Approximate values from a learned model for materials that may not exist:

When CaPdTeO6 (P312) is calculated with ML-r2SCAN meta-GGA, the Pugh's ratio B/G is 1.99.

We ran ML-r2SCAN meta-GGA on Nb$_{5}$Fe$_{22}$Co$_{7}$Mo$_{14}$ (Fmm2, orthorhombic) and found that its Pugh's ratio B/G is 2.32.

When La$_{5}$Sn$_{2}$Se$_{2}$ (Cmce, orthorhombic) is calculated with ML-r2SCAN+rVV10, the Pugh's ratio B/G is 2.12.

When Ba$_{3}$Cu$_{2}$P$_{4}$ (C2/m, monoclinic) is calculated with ML-r2SCAN meta-GGA, the Pugh's ratio B/G is 1.67.

We ran ML-r2SCAN meta-GGA on La3RhPt2In3 (P-62m) and found that its Pugh's ratio B/G is 3.14.

We ran ML-r2SCAN meta-GGA on ReCo$_{3}$ (Pm$\bar{3}$m, cubic) and found that its Pugh's ratio B/G is 1.98.

We ran ML-r2SCAN meta-GGA on titanium silicon carbide MAX phase and found that its Pugh's ratio B/G is 1.32.

We ran ML-r2SCAN+U on ScCoO$_{3}$ (P321, trigonal) and found that its Pugh's ratio B/G is 2.10.